Estimates, from a fitted model

# ML-estimated enthalpy of formation [eV per atom]
rhombohedral FORh (R-3m): -1.28
I3LaN2: -0.98
potassium bismuth aluminum bromide (K3BiAl3Br15): -1.44
osmium phosphide (Os2P): -0.16
Gd-Ga compound GdGa3: -0.58
Co-Pd compound CoPd2: -0.04
barium magnesium hydride (Ba3MgH8): -0.55
hexagonal Al-La compound Al3La5 (P63/mcm): -0.39
La2Pt: -0.86
tantalum pentaiodide (TaI5): -0.47
potassium niobium bromide (KNbBr6): -1.26
ScFeCuMo2: -0.08
Mn-Mo compound Mn3Mo7: 0.02
manganese tungsten fluoride (Mn3W2F14): -2.74
K4ReI3O13: -1.28
Dy-Mg-Al compound Dy4MgAl: -0.23
Na6O6SiZn: -2.14
Co1.89Cr0.11O3: -1.30
Rh-Ru compound RhRu2: 0.02
sodium aluminum sulfate (NaAl(SO4)2): -2.13
Si2Zn11: -0.01
Cr8Se9: -0.69
As2Ge4S7: -0.35
BaH4O6S: -1.75
As2O6Sr: -2.05
Cs3CoF6: -2.74
scandium iodide (ScI3): -1.40
barium thallium iodide (BaTlI3): -1.48
dysprosium copper chloride (DyCuCl5): -1.78
Mg-Rh compound Mg2Rh: -0.40
BeMo2F14: -2.63
potassium strontium niobium oxide (K2SrNb2O7): -2.89